Machine-learning estimates for possibly hypothetical materials (not simulated directly).

At the ML-DFT-HSE06 level, Na₃Ni(PO₄)(CO₃) in P2₁/m, no. 11 shows a predicted band gap of 5.5 eV.
According to ML-DFT-HSE06, BaGePbO5 in C2/c has a predicted band gap of 2.6 eV.
At the ML-DFT-r2SCAN level, melt-quenched amorphous N$_{9}$Nb$_{31}$Ni$_{60}$ (remark: a learned potential made the glass) shows a density of 8.7 g/cm³.
At the ML-r2SCAN+rVV10 with HSE06 band edges level, Co at the Sn position (CoSn) in SnCuLa$_{3}$Se$_{7}$ in P6$_{3}$, hexagonal (remark: further charges may be stable) shows a transition level above valence band (0/-1) of 0.4 eV.
According to ML-r2SCAN+rVV10 with HSE06 band edges, a L12 VRh$_{3}$(110)/orthorhombic SnS(100) stack (remark: this method failed a lab check) has an electron barrier of 0.3 eV.
According to ML-r2SCAN+U, Ba$_{2}$FeSb$_{3}$Pb$_{2}$O$_{13}$ (100) in C2/c, monoclinic has a surface energy of 0.9 J/m².
According to ML-DFT-HSE06, Ga$_{10}$Zn$_{2}$K$_{4}$O$_{19}$ in P1, triclinic (remark: without LO-TO splitting) has a highest zone-center phonon of 825 cm⁻¹.
According to ML-DFT-r2SCAN, Al$_{2}$HfGe in I4/mmm, tetragonal has a plasma frequency of 5.1 eV.
At the ML-DFT-r2SCAN level, NpBi$_{6}$O$_{12}$ (11$\bar{2}$6) in R$\bar{3}$, rhombohedral shows an ionization energy of 5.1 eV.
According to ML-DFT-r2SCAN, Co$_{8}$MnTa$_{3}$ (01$\bar{1}$5) in R3m, rhombohedral has a surface energy of 2.8 J/m².
At the ML-r2SCAN+rVV10 level, SnIrMn$_{3}$ (100) in P2$_{1}$3, cubic shows a work function of 4.1 eV.
At the ML-r2SCAN+rVV10 level, Zn$_{2}$KCsAs$_{2}$ in P$\bar{3}$m1, trigonal shows a hole mass of 0.4 m_e.
According to ML-r2SCAN+U, CoCr$_{12}$BO$_{20}$ (010) in C2/c, monoclinic (from the bulk band edges) has an ionization energy of 5.1 eV.
At the ML-DFT-r2SCAN level, melt-quenched amorphous Mg$_{0.38}$Sc$_{0.33}$Si$_{0.19}$Al$_{0.1}$O$_{1.405}$ (remark: a learned potential made the glass) shows a formation energy of -3.2 eV/atom.
According to ML-DFT-r2SCAN, amorphous Si81Mg15Ta4 oxide (remark: a learned potential made the glass) has a predicted gap with tail states of 4.3 eV.
According to ML-DFT-PBEsol, Th$_{2}$Ta$_{2}$LaN$_{6}$ (102) in I4/mmm, tetragonal has a work function of 2.8 eV.
According to ML-r2SCAN+rVV10, Ta$_{3}$H$_{2}$ in Cccm, orthorhombic has a bulk modulus of 222 GPa.
According to ML-r2SCAN, quasi-harmonic to first order, Au$_{5}$CuZnF$_{17}$ in P$\bar{4}$2$_{1}$m, tetragonal has a mean linear thermal expansion at 300 K by r2SCAN of 18 10⁻⁶/K.
According to ML-r2SCAN+rVV10, melt-quenched amorphous As$_{5}$Ge$_{20}$Se$_{66}$Si$_{9}$ (remark: a learned potential made the glass) has a Young's modulus of 14 GPa.
At the ML-DFT-r2SCAN level, In$_{3}$Al$_{6}$TiN$_{10}$ in P$\bar{3}$m1, trigonal shows a formation energy of -1.1 eV per atom.
At the ML-DFT-r2SCAN level, SnZnTi$_{4}$N$_{2}$ (21$\bar{3}$1) in P$\bar{6}$m2, hexagonal shows a work function of 3.8 eV.
At the ML-r2SCAN with hybrid band edges level, SiGe$_{3}$ covered by Hf$_{0.7}$Pr$_{0.3}$O$_{1.85}$ (remark: a learned potential made the glass; this method failed a lab check; 4f levels left out) shows an electron barrier of 2.5 eV.
At the ML-DFT-r2SCAN level, BaCuUTe3 in C2/m shows an electron effective mass of 0.5 electron masses.
At the ML-DFT-r2SCAN level, crystalline Al$_{3}$Hf/HfO$_{2}$ (remark: a learned potential made the glass) shows a unrelaxed work of separation of 2.2 J/m².